Output of a DFT surrogate (not first-principles results):

At the ML-r2SCAN+U and HSE06 level, Ca2CoTeO6 [P21/c] shows a highest polar longitudinal frequency of 737 cm-1.

At the ML-r2SCAN and r2SCAN+rVV10 level, MgAl2Se4 [I-4] shows a highest polar longitudinal frequency of 405 cm-1.

At the ML-r2SCAN+rVV10 and r2SCAN level, Bi4SiS7 [P-3m1] shows a highest polar longitudinal frequency of 303 cm-1.

According to ML-DFT (r2SCAN), MgZnBS3F [Pnma] has a highest polar longitudinal frequency of 1028 cm-1.

At the ML-r2SCAN+U and HSE06 level, Sc2CoCrO6 [R3] shows a highest polar longitudinal frequency of 737 cm-1.

According to ML-DFT (r2SCAN), SrBi2Ga2O7 [C2] has a highest polar longitudinal frequency of 804 cm-1.

At the ML-r2SCAN+rVV10 and r2SCAN level, InTlP2S8 [P222] shows a highest polar longitudinal frequency of 608 cm-1.

At the ML-r2SCAN+rVV10 and r2SCAN level, YTeO3(NO3) [Cmce] shows a highest polar longitudinal frequency of 1568 cm-1.

At the ML-r2SCAN+rVV10 and r2SCAN level, Ag2HgGeSe2S2 [C2] shows a highest polar longitudinal frequency of 389 cm-1.

At the ML-r2SCAN+U and HSE06 level, Li2O2F3 [Cc] shows a highest polar longitudinal frequency of 1394 cm-1.

At the ML-r2SCAN and r2SCAN+rVV10 level, Y2Te4P2SO15 [I222] shows a highest polar longitudinal frequency of 1161 cm-1.

According to ML-DFT (r2SCAN), Ca2PbGe3O9 [P-1] has a highest polar longitudinal frequency of 892 cm-1.

According to ML-DFT (r2SCAN), Mg2GeO6 [Pna2_1] has a highest polar longitudinal frequency of 974 cm-1.

According to ML-DFT (r2SCAN), MgGa2Te4 [I-4] has a highest polar longitudinal frequency of 269 cm-1.

At the ML-r2SCAN+rVV10 and r2SCAN level, Si2Se3 [P-31m] shows a highest polar longitudinal frequency of 479 cm-1.

According to ML-r2SCAN+rVV10 and r2SCAN, RbAuSe2 [P4/mbm] has a highest polar longitudinal frequency of 225 cm-1.